cubic Fe2K9S7 (space group P2_13), (201) surface plane | ML-r2SCAN+rVV10 | surface formation energy 0.42 J m-2
cubic Al8SbP7 (space group F-43m), missing P atom | ML-DD-RSH-CAM (remark: further charges may be stable) | (+/0) donor level above the valence band 1.43 eV
interface between CoSn2 and SiGe(110) | ML-r²SCAN | interfacial energy 0.69 J m-2
tetragonal ZnHg2S3 (space group P4_1) | ML-r2SCAN+rVV10 | formation energy from the elements -0.42 eV atom⁻¹
BiCuOsSe3 (space group P212121), Cu vacancy | ML-HSE06 (remark: further charges may be stable) | (0/-) acceptor level above the valence band 0.01 eV
interface between Cr and GaSb(001) | ML-r²SCAN | interfacial energy 1.61 J m-2
TiTe2/WSi2N4 monolayer junction | ML-r2SCAN+rVV10 | unrelaxed work of separation W_sep 0.28 J m-2
orthorhombic ScB (space group Pnma), (100) surface plane | ML-r²SCAN | surface formation energy 1.88 J m-2
monoclinic Fe2KS3 (space group P2_1/m), (10-1) surface plane, from the bulk band edges | ML-r²SCAN | ionization potential (IP) 5.07 eV
trigonal SnSc3PuNa2Se8 (space group P3m1) | ML-HSE06 | estimated energy gap 1.34 eV
In0.125Ga0.875As0.1875Sb0.8125–GaP1−xSbx (x = 0.875) heterointerface, pseudomorphic on GaAs(001) | ML-HSE06 with spin–orbit coupling (remark: this method failed a lab check) | band offset CBM(GaP0.125Sb0.875) − CBM(In0.125Ga0.875As0.1875Sb0.8125) 0.09 eV
amorphous SiO2/HfO2 with an oxide layer of 50% Mg and 50% W | ML-r²SCAN (remark: a learned potential made the glass; this method failed a lab check; the HfO2 is largely crystalline) | ΔVth -0.200 V